Estimated by a model fitted to DFT

compound & method & ideal work of separation (W_sep) [J m-2] \\
\hline
SrTl (110)/Pt₂Si₃ (0001) junction & estimated r2SCAN+rVV10 & 2 \\
Pt₃Ge₂ (100)/TbHg (110) junction & estimated r2SCAN+rVV10 & 3.19 \\